trigonal AlPt3Zn2(10-10) [P-3m1]; ML-DFT-r2SCAN; work function 4.78 eV
cubic Rb5Se8Te12Y15 [I-43m]; ML-DFT-r2SCAN; bulk modulus 44.4 GPa
Tc3Pt/amorphous Al2O3 interface; ML-DFT-r2SCAN (remark: a learned potential made the glass); unrelaxed work of separation 1.87 J/m²
AuPS4 [I-4]; ML-DFT-HSE06 (remark: without LO-TO splitting); top optical phonon 585 cm⁻¹